Please note that all values here are machine-learned estimates of the indicated method's results, not actual calculations or measurements. Some random noise has been added.

The surrogate r2SCAN+rVV10 data give the relaxed work of separation (cost per unit area of detaching the film, with the impurity on the more favourable face) for a layer of Ta(110) on a substrate of Ni2Si(100) (Co2Si structure) with 1.3e15 B atoms per square centimetre sandwiched between them (remark: this method has passed no lab check, and failed one on pairs that react) as 4.42 J/m².
The work of separation after relaxation obtained with surrogate r2SCAN for the Sn(100)/rock salt-type TaN(001) interface after the addition of 1.2e15 atoms/cm² of S (remark: not checked against measurements) is 0.61 J/m2.
Property: work of separation (relaxed separated slabs minus the joined interface, per unit area, with the impurity on its preferred side); system: Pd(111) on ZrO2(001) (tetragonal zirconia structure) with Cr at a coverage of 0.25 ML between them (remark: this method failed a lab check: a work of adhesion's change between two substrates); surrogate r2SCAN+rVV10 value: 1.62 J/m².
Surrogate r2SCAN+rVV10 predicts the relaxed adhesion energy (work per area to split the interface, minimized over which surface keeps the impurity) for the Cu(111)/Ta-ended ε-Fe2N-type Ta2N(0001) boundary decorated with Cl at 6.9 atoms per nm² (remark: this method has passed no lab check, and failed one on pairs that react) to be about 0.42 J/m2.
For reference, the surrogate r2SCAN+rVV10 impurity-modified work of separation for an overlayer of Cr(110) on SrF2(111) (fluorite structure) with C at 0.44 monolayer coverage at the buried interface (remark: this method failed a lab check: a work of adhesion's change between two substrates) is 0.46 J/m2.
